Q: What does ML-r2SCAN+rVV10 give for monoclinic BiHgSbS$_{4}$ (C2/m, no. 12)?
A: The hole effective mass is 0.88 m_0.

Q: What does ML-r2SCAN give for ZnS (110) covered by Ir$_{2}$P?
A: The interfacial energy σ is 1.19 J/m^2.

Task: estimate the ML-HSE06 + spin-orbit coupling result for In0.875Al0.0625Ga0.0625As/InP on InAs(001) (remark: this method failed a lab check).
Answer: electron barrier from In$_{0.875}$Al$_{0.0625}$Ga$_{0.0625}$As into InP 0.39 eV

Q: What does ML-r2SCAN+U give for monoclinic Fr$_{3}$Rb$_{2}$IO$_{6}$ (C2/m, no. 12)?
A: The hole effective mass is 6.8 m_0.

Task: estimate the ML-r2SCAN result for the (001) face of triclinic K$_{6}$Na$_{2}$Si$_{10}$Ge (P$\bar{1}$, no. 2).
Answer: specific surface energy 0.29 J/m^2

Task: estimate the ML-r2SCAN result for TiPdB (R3m).
Answer: shear modulus 81 GPa

Q: What does ML-r2SCAN give for the (10$\bar{1}$1) face of trigonal BaLa$_{2}$Co (P$\bar{3}$m1, no. 164)?
A: The electron work function is 2.42 eV.

Q: What does ML-r2SCAN give for orthorhombic TlNi$_{2}$Te$_{3}$ (C222$_{1}$, no. 20)?
A: The bulk modulus is 37.6 GPa.

Task: estimate the ML-HSE06 + spin-orbit coupling result for AlAs/Si0.21875Ge0.78125 on GaAs(001) (remark: this method failed a lab check).
Answer: hole barrier from AlAs into Si$_{0.21875}$Ge$_{0.78125}$ -1.05 eV

Task: estimate the ML model of a learned potential result for melt-quenched amorphous 67.5SiO$_{2}$-18.3La$_{2}$O$_{3}$-14.2TiO$_{2}$ (mol%).
Answer: mass per unit volume 3.78 g cm⁻³

Task: estimate the ML-r2SCAN result for a neutral Co vacancy defect (Vac$_\text{Co}$) in orthorhombic CoPt$_{2}$Se$_{4}$ (Imma, no. 74) (Co-rich).
Answer: E$_{form}$ 1.46 eV

Task: estimate the ML-r2SCAN result for Mg2AgAu4Al (R-3m).
Answer: unscreened plasma frequency 7.73 eV